A fitted model's guesses for possibly hypothetical materials (not simulated directly)

| Formula | Symmetry | Theory | Result |
|---|---|---|---|
| orthorhombic CuCsSiS$_3$ | C222$_1$, no. 20 | ML-r2SCAN+rVV10 | band gap pressure coefficient -22 meV/GPa |
| SrZnTi2N4 | P213 | ML-r2SCAN+rVV10 | total magnetic moment per atom 0.000 Bohr magnetons per atom |
| trigonal Au$_{12}$Ir$_2$Zr$_{11}$ | P$\bar{3}$, no. 147 | ML-r²SCAN | unscreened plasma energy (minimum over polarisation directions) 1.88 eV |
| hexagonal Cr$_3$CsF$_9$ | P6/mmm, no. 191 | ML-r2SCAN+U | bulk modulus −V(∂P/∂V) 53 GPa |